Machine-learning estimates (not first-principles results).

| Crystal | Space group | Case | Theory | Defect formation energy [eV] |
|---|---|---|---|---|
| SrMgGe | P4/nmm | neutral Mg vacancy, Mg-rich | ML-DFT-r2SCAN | 1.78 |
| Ca$_4$As$_2$S | R$\bar{3}$m | neutral S monovacancy (VS), S-rich limit | ML-DFT-r2SCAN | 5.25 |
| BiBa$_2$KI$_2$ | P4/mmm | neutral I monovacancy (VI), I-rich limit | ML-r2SCAN+rVV10 | 3.72 |
| Al$_4$CdP$_4$Se | R3m | neutral Se monovacancy (VSe), Se-rich limit | ML-DFT-r2SCAN | 2.20 |
| Rb8Cr3TeO16 | Pm | neutral O vacancy, O-rich | ML-r2SCAN+U | 1.36 |
| Ni$_3$Ti | Pm$\bar{3}$m | neutral Ni monovacancy (VNi), Ni-rich limit | ML-DFT-r2SCAN | 1.89 |
| AlLi$_3$Cs$_2$O$_4$ | Ibam | neutral Li monovacancy (VLi), Li-rich limit | ML-DFT-r2SCAN | 4.08 |
| Ba2SrC6O6N6 | R-3 | neutral N vacancy, N-rich | ML-DFT-r2SCAN | 3.76 |
| SnRhRuLa | F$\bar{4}$3m | neutral La monovacancy (VLa), La-rich limit | ML-DFT-r2SCAN | 1.81 |
| Sr4ScGa9Ru7 | Im-3m | neutral Ru vacancy, Ru-rich | ML-DFT-r2SCAN | 0.56 |
| BaPoO$_3$ | R$\bar{3}$m | neutral O monovacancy (VO), O-rich limit | ML-DFT-r2SCAN | 2.43 |
| TlSc$_2$Se | R$\bar{3}$m | neutral Se monovacancy (VSe), Se-rich limit | ML-DFT-r2SCAN | 4.61 |
| GaPtMn | F$\bar{4}$3m | neutral Pt monovacancy (VPt), Pt-rich limit | ML-DFT-r2SCAN | 2.20 |
| TbZr21Ga14Po | R3c | neutral Ga vacancy, Ga-rich | ML-DFT-r2SCAN | 2.86 |
| CoV$_4$Si | P4/mcc | neutral Co monovacancy ($\mathrm{v_{Co}}$), Co-rich limit | ML-DFT-r2SCAN | 2.32 |
| TiZr$_7$O$_{16}$ | P1 | neutral Zr monovacancy (VZr), Zr-rich limit | ML-DFT-r2SCAN | 14.72 |